monoclinic Y2PtK in P21/m, #11, (0 0 1) surface | ML-r²SCAN | specific surface energy: 0.25 J/m^2
Ba in Pt at 750 K | ML-r²SCAN | segregation free energy at grain boundaries (ΔF_seg): -1.93 eV
orthorhombic Ca2MnO4 (dicalcium manganate) in Fmm2, #42 | ML-HSE | electronic dielectric constant: 4.93
Sb(0001) in contact with rhombohedral trifluoride-structured AlF3(10−10) | ML-r2SCAN+rVV10 (remark: this method failed a lab check) | W_sep: 0.19 J/m^2
cubic Ni2CeO4 in Fd-3m, #227 | ML-r2SCAN+U | mean linear CTE at 300 K: 6.9 ppm/K
rhombohedral Ga6Si5 in R-3c, #167, Ga on the Si site (Ga(Si)) | ML-HSE (remark: further charges may be stable) | (+/0) level relative to the valence band maximum: 0.11 eV
tetragonal Tm3RuCu2 in P4/mmm, #123, neutral Tm vacancy (V(Tm)), Tm-rich | ML-r²SCAN | defect formation energy: 2.85 eV
Pd(110) deposited on Li(100) | ML-r2SCAN+rVV10 (remark: this method failed a lab check) | W_sep: 3.29 J/m^2